Estimated by a model fitted to DFT

Q: What does ML-predicted HSE06 give for As on Si's site next to Sc on Si's site in alpha-quartz SiO2 (P3221) (remark: shallow levels aren't counted)?
A: The energy of the +1/0 transition above the valence band top is 0.56 eV.